amorphous B64La36 oxynitride with 11% N / ML-r²SCAN with HSE06's shift (remark: a learned potential made the glass; this method failed a lab check) / estimated Eg (Tauc) 5.29 eV
amorphous SnO0.8N0.8 / ML-r²SCAN with HSE06's shift (remark: a learned potential made the glass; this method failed a lab check) / estimated Eg (Tauc) 1.66 eV